{"compound": "C8H10K4O13", "space_group": "C2", "method": "ML-r2SCAN+rVV10 shifted to the HSE06 gap", "onset of direct absorption at 1 per μm [eV]": 6.62}